Surrogate-model predictions

| compound | functional | remark | work of separation [J/m²] |
|---|---|---|---|
| Ru$_5$Si$_3$ (110) on ScF$_3$ (110) | estimated r2SCAN+rVV10 | this method failed a lab check: work of separation | 0.74 |
| NiSb (10$\bar{1}$0) on Mg (0001) | estimated r2SCAN+rVV10 | - | 1.36 |
| Pd$_7$Se$_2$ (100) on Re (10$\bar{1}$0) | estimated r2SCAN+rVV10 | - | 3.84 |
| Cu (001) bonded to SrF$_2$ (111) | estimated r2SCAN+rVV10 | this method failed a lab check: a work of adhesion's change between two substrates | 0.49 |
| ZrSiS (001) on TiW (100) [bcc (100)] | estimated r2SCAN+rVV10 | - | 2.27 |
| LaPb$_3$ (100) on BaS$_3$ (100) | estimated r2SCAN+rVV10 | this method failed a lab check: work of separation | 1.86 |
| Fd-3m NdMg2(111) on I4/mmm Pt2Si(101) | estimated r2SCAN+rVV10 | - | 3.25 |
| BaMoO$_3$ (110) on TiAl (110) | estimated r2SCAN+rVV10 | - | 2.3 |
| Ir$_3$Si (001) on ZnSnF$_6$ (01$\bar{1}$2) | estimated r2SCAN+rVV10 | this method failed a lab check: work of separation | 0.63 |
| Ta (110) bonded to quartz-structured GeO$_2$ (0001) | estimated r2SCAN+rVV10 | this method failed a lab check: a work of adhesion's change between two substrates | 2.11 |
| P4/mmm MnPd(101) on P63mc PbI2(0001) [4H polytype] | estimated r2SCAN+rVV10 | this method failed a lab check: work of separation | 0.66 |
| Ibam Ti6Ge5(010) on P2/c YTaO4(001) | estimated r2SCAN+rVV10 | this method failed a lab check: work of separation | 1.39 |
| AgMg(110) on SiC(11−20) (4H structure) | estimated r2SCAN+rVV10 | this method failed its lab check | 2.02 |
| Pm-3m HfRu(100) on Fd-3m YNi2(100) | estimated r2SCAN+rVV10 | - | 3.89 |
| MgB$_2$ (10$\bar{1}$0) on NiAs (10$\bar{1}$0) | estimated r2SCAN+rVV10 | - | 1.8 |
| PtSn (10$\bar{1}$0) on ZrSi$_2$ (021) | estimated r2SCAN+rVV10 | - | 1.87 |
| ZrB$_{12}$ (110) on IrSb$_3$ (110) | estimated r2SCAN+rVV10 | this method failed a lab check: work of separation | 2.3 |
| TaC (100) on SrNbO$_3$ (100) | estimated r2SCAN+rVV10 | - | 2.27 |
| Pbcn Mo2C(101) on I41md NbAs(101) | estimated r2SCAN+rVV10 | - | 3.92 |
| HfRu (110) on Co$_2$FeAl (110) | estimated r2SCAN+rVV10 | - | 4.5 |
| Fm-3m Pt(111) on P4/mmm TiAl(110) | estimated r2SCAN+rVV10 | - | 5.25 |
| P-3m1 SiTe2(01-11) on I41md TaAs(001) | estimated r2SCAN+rVV10 | - | 3.4 |
| hexagonal La (0001) on PtSn$_2$ (111) | estimated r2SCAN+rVV10 | - | 2.27 |
| TiW (110) [bcc (110)] on hexagonal BN (0001) | estimated r2SCAN+rVV10 | this method failed a lab check: work of separation | 1.18 |